## CaP2 in P21/m
ML-r2SCAN meta-GGA results
intrinsic resistivity at 300 K: 84 μΩ·cm

## BaSeF6 in R-3m
ML-r2SCAN meta-GGA results
modulus of elasticity in shear: 23.2 GPa

## ErPd2Si3 in I4/mmm
ML-GGA-PBEsol results
intrinsic resistivity at 300 K: 33.4 μΩ·cm

## RhTiRuO6 in R-3m
ML-r²SCAN+U results
predicted bandgap: 0.00 eV

## a-Hf25.6Ta5.5Ti1.3O67.6
ML-r²SCAN+rVV10 results
remark: a learned potential made the glass
modulus of elasticity: 141 GPa

## monoclinic Co2Al9(001) on top of rhombohedral barium titanate (11-20), lattice match 2
ML-r²SCAN+rVV10 results
remark: this method failed a lab check
ideal work of separation: 1.70 J m⁻²

## Ba3In4Sn4 in Immm, (121) surface
ML-r2SCAN meta-GGA results
work function Φ: 3.50 eV

## AlPSe4 in I-4
ML-r2SCAN meta-GGA results
effective mass of holes: 0.92 m_e

## Ga5Ge2 in C2/m
ML-r2SCAN meta-GGA results
bulk modulus B: 57 GPa

## bismuth(0001)/calcium carbonate (10−14)
ML-r²SCAN+rVV10 with HSE06 band edges results
ΦBn: 3.75 eV

## Na4NiI6F in Cm, temperature: 300 K
ML-r²SCAN+U results
isotopically pure lattice thermal conductivity: 0.42 W m-1 K-1

## monolayer ZrNCl on Nb(110)
ML-r²SCAN+rVV10 results
unrelaxed W_sep: 0.78 J m⁻²